These calculated values have been blurred a little, so none is exact

compound & space group & system & theory & remark & result \\
\hline
MoS2 & P63/mmc & interstitial Fe atom carrying total charge +1, bulk 2H, unpaired electrons: 3 & approximate r2SCAN & - & migration barrier (within the (0 0 1) plane) 0.43 eV \\
SiGe & F-43m & Hf migration by the interstitial mechanism, ordered zinc-blende, charge 0, unpaired electrons: 2 & approximate r2SCAN & If the spin changes on the way, to 0 unpaired electrons, the barrier in HSE06 could be as low as 1.75 eV & activation energy for migration (in all three dimensions) 1.77 eV \\
SiC & F-43m & Ti atom at an interstitial site, q = +4, 3C & approximate r2SCAN & - & energy barrier for diffusion (excluding formation) (in all three dimensions) 3.28 eV \\
cubic BN & - & F_N–V_N pair [+3] & approximate HSE06 & The guest and the vacancy have formal charges of one sign, so they may repel, and be kept together only by the definition & migration barrier (in all three dimensions) 6.1 eV \\
orthorhombic YF3 & - & S(i) in the +2 charge state & approximate r2SCAN & - & hopping barrier for long-range diffusion (along [0 1 0]) 1.02 eV \\
Ag & - & Pd_Ag bound to a nearest-neighbour Ag vacancy, fcc & approximate r2SCAN & - & migration energy (in all three dimensions) 1.33 eV \\
ZnO & - & +2 state of the Sn interstitial, wurtzite & approximate r2SCAN & - & diffusion barrier (within the (0 0 1) plane) 1.03 eV \\
HfO2 & - & Si on interstitial sites with charge +4, polar orthorhombic & approximate r2SCAN & - & diffusion barrier (along [0 0 1]) 2.07 eV \\